Calculated results with some random noise added

approximate HSE06 run on α-Al2O3, Al vacancy in the first coordination shell of Ca occupying one Al site (remark: Ca_Al–v_Al(+2) can rearrange into a lower defect; the host may rearrange around Ca_Al–v_Al(+2); Ca_Al–v_Al can rearrange into a lower defect; v_Al(+2) can rearrange into a lower defect; the host may rearrange around v_Al(+2); v_Al can rearrange into a lower defect) finished: binding energy for Ca_Al(0) + v_Al(+2) → Ca_Al–v_Al(+2) = 1.39 eV
approximate HSE06 run on baddeleyite-type HfO2, C on O's site next to Y on Hf's site (remark: C_O–Y_Hf(+5) has rearranged away from the named sites; C_O–Y_Hf(+5) may not be converged) finished: energy of the +5/+3 transition above the valence band top = 2.73 eV